Ni2Ga3/GaSb (001) by ML-r²SCAN with HSE06 band edges (remark: this method failed a lab check) → n-type barrier height 0.38 eV
LaC2/Si (110), with La segregation by ML-r²SCAN with HSE06 band edges (remark: this method failed a lab check) → n-type barrier height 0.43 eV
PtGa2/Si (110) by ML-r²SCAN with HSE06 band edges (remark: this method failed a lab check) → n-type barrier height 0.71 eV
AuIn2/InAlP2 (110) by ML-r²SCAN with HSE06 band edges (remark: this method failed a lab check) → n-type barrier height 1.27 eV
NbCr2/Si (110) by ML-r²SCAN with HSE06 band edges (remark: this method failed a lab check) → n-type barrier height 0.42 eV
ScPt3/ZnS (001) by ML-r²SCAN with HSE06 band edges (remark: this method failed a lab check) → n-type barrier height 1.08 eV
Nb3Ga/InGaP2 (001) by ML-r²SCAN with HSE06 band edges (remark: this method failed a lab check) → n-type barrier height 0.77 eV
MoIr/InAlAs2 (001) by ML-r²SCAN with HSE06 band edges (remark: this method failed a lab check) → n-type barrier height 0.62 eV
Y5Ge3/β-Ga2O3 (100) by ML-r²SCAN with HSE06 band edges (remark: this method failed a lab check) → n-type barrier height 0.06 eV
Mo2C/GaN (10-10) by ML-r²SCAN with HSE06 band edges (remark: this method failed a lab check) → n-type barrier height 0.89 eV
TiNi2Ga/GaN (0001) by ML-r²SCAN with HSE06 band edges (remark: this method failed a lab check) → n-type barrier height 0.75 eV
ScB2/6H-SiC (0001) by ML-r²SCAN with HSE06 band edges (remark: this method failed a lab check) → n-type barrier height 1.03 eV